Estimated by a model fitted to DFT

Q: What does ML-predicted r2SCAN+rVV10 give for a film of P4/mmm FePd(101) on P-421m AgYTe2(100) (remark: this method failed a lab check: work of separation)?
A: The work of separation is 1.46 J/m².

Q: What does ML-predicted r2SCAN+rVV10 give for Ru(0001) on top of NiSi2(111) (fluorite structure) (remark: this method has passed no lab check, and failed one on pairs that react)?
A: The work of separation is 4.4 J/m².

Q: What does ML-predicted r2SCAN+rVV10 give for a film of Pm-3m YPd3(111) on P-3m1 Pr2O2S(0001) (remark: this method failed a lab check: work of separation)?
A: The work of separation is 1.33 J/m².

Q: What does ML-predicted r2SCAN+rVV10 give for I4/mmm VNi3(001) on Fd-3m Ge(111) (remark: this method failed a lab check: work of separation)?
A: The work of separation is 3.16 J/m².

Task: estimate the ML-predicted r2SCAN+rVV10 result for a film of I41/amd Sn(100) on I4/mmm TiGa3(001).
Answer: work of separation 1.89 J/m²

Task: estimate the ML-predicted r2SCAN+rVV10 result for a film of Fm-3m Ca(111) on Pnnm Ti2Se(100).
Answer: work of separation 1.72 J/m²

Q: What does ML-predicted r2SCAN+rVV10 give for a film of Cc Cu2SiSe3(010) on F-43m LuNiSb(110)?
A: The work of separation is 1.57 J/m².

Task: estimate the ML-predicted r2SCAN+rVV10 result for I4/mcm Mo5Ge3(101) on R-3c RhF3(01-12) (remark: this method failed a lab check: work of separation).
Answer: work of separation 2.86 J/m²

Task: estimate the ML-predicted r2SCAN+rVV10 result for a film of Fd-3m SrPd2(111) on Pm-3m ScPt3(100).
Answer: work of separation 2.7 J/m²

Q: What does ML-predicted r2SCAN+rVV10 give for a film of P6/mmm NdGa2(0001) on Pm-3m Cu3Au(100)?
A: The work of separation is 2.79 J/m².

Task: estimate the ML-predicted r2SCAN+rVV10 result for a film of P-3m1 Ti2O(0001) on P6/mmm TaB2(10-11).
Answer: work of separation 4.65 J/m²

Task: estimate the ML-predicted r2SCAN+rVV10 result for Pm-3m YMg(110) on P42/mnm SnO2(100) (remark: this method failed a lab check: work of separation).
Answer: work of separation 4.92 J/m²

Task: estimate the ML-predicted r2SCAN+rVV10 result for a film of P63/mmc Pt2Si3(10-10) on Pm-3m NdCd(100).
Answer: work of separation 3.15 J/m²

Q: What does ML-predicted r2SCAN+rVV10 give for a film of Pnma Ru2Si(100) on Cmcm ScGe2(010)?
A: The work of separation is 4.75 J/m².

Task: estimate the ML-predicted r2SCAN+rVV10 result for a film of R-3m NaTmS2(10-14) on Pnma BaH2(100).
Answer: work of separation 0.91 J/m²

Task: estimate the ML-predicted r2SCAN+rVV10 result for a film of Pnma CaTiO3(001) on P21/c Ba2TiO4(10-1).
Answer: work of separation 1.21 J/m²

Q: What does ML-predicted r2SCAN+rVV10 give for a film of P6/mmm MgB2(0001) on Fm-3m LiCl(100) (remark: this method failed a lab check: work of separation)?
A: The work of separation is 0.29 J/m².

Task: estimate the ML-predicted r2SCAN+rVV10 result for Fm-3m Ca(111) on P-3m1 La2O2S(0001) (remark: this method failed a lab check: work of separation).
Answer: work of separation 1.3 J/m²

Task: estimate the ML-predicted r2SCAN+rVV10 result for P213 ZrOS(110) on Pm-3m KMgF3(110).
Answer: work of separation 1.13 J/m²

Task: estimate the ML-predicted r2SCAN+rVV10 result for a film of I-4 BAsO4(100) on Im-3 IrSb3(110).
Answer: work of separation 0.62 J/m²

Q: What does ML-predicted r2SCAN+rVV10 give for Fm-3m CoSi2(110) on P63/mmc LiO(10-10) (remark: this method failed a lab check: work of separation)?
A: The work of separation is 0.76 J/m².

Task: estimate the ML-predicted r2SCAN+rVV10 result for R-3m KSmS2(0001) on P63/mmc Na3P(0001).
Answer: work of separation 0.58 J/m²

Task: estimate the ML-predicted r2SCAN+rVV10 result for a film of Cmcm Nb2B3(010) on Im-3m Ta(110).
Answer: work of separation 4.43 J/m²

Task: estimate the ML-predicted r2SCAN+rVV10 result for a film of I4/mcm Ta2Ni(211) on I4/mcm Ni2B(101).
Answer: work of separation 5.07 J/m²

Q: What does ML-predicted r2SCAN+rVV10 give for a film of P-3m1 MgBr2(0001) on P312 SrGeTeO6(0001)?
A: The work of separation is 0.28 J/m².

Q: What does ML-predicted r2SCAN+rVV10 give for a film of I4/mcm W5Si3(100) on P-31c Ti3O(10-10)?
A: The work of separation is 3.89 J/m².

Task: estimate the ML-predicted r2SCAN+rVV10 result for a film of Pm-3m YPt3(111) on Immm CsS(010) (remark: this method failed a lab check: work of separation).
Answer: work of separation 1.34 J/m²

Q: What does ML-predicted r2SCAN+rVV10 give for Pm-3m KHgF3(100) on F-43m GaN(110)?
A: The work of separation is 2.7 J/m².

Task: estimate the ML-predicted r2SCAN+rVV10 result for a film of Pm-3m TbHg(100) on Cmcm ScGe2(021).
Answer: work of separation 2.57 J/m²

Task: estimate the ML-predicted r2SCAN+rVV10 result for a film of Fm-3m Rh2P(111) on Pbcn Mo2C(101).
Answer: work of separation 3.85 J/m²

Q: What does ML-predicted r2SCAN+rVV10 give for P63/mmc AuSn(10-10) on P63mc MoN(10-10)?
A: The work of separation is 1.57 J/m².

Task: estimate the ML-predicted r2SCAN+rVV10 result for a film of P6/mmm CoSn(0001) on P63/mmc Ti3AlC2(0001).
Answer: work of separation 4.91 J/m²